Estimates, from a fitted model

ML-estimated Debye temperature [K]
BaRu2Sb2: 240
ytterbium erbium carbide Yb0.95Er0.05C2: 290
ZnGaAl0.95In0.05S4: 350
Er3VTe3As3P2: 250
Ni-Rh compound NiRh2: 460
barium manganese phosphide BaMnP: 260
lutetium neodymium manganese silicide Lu0.7Nd0.3MnSi: 340
Gd3Co2P24Os8: 470
calcium zinc palladium oxide Ca3ZnPdO6: 470
CaBe13: 1100
RhCo2Si2C0.94N0.06: 500
Ca-Cu compound Ca7Cu3: 230
titanium indium oxide Ti4In2O: 330
Ba2Co3As2O2: 280
HfRuGe: 350
PrDySeSO: 270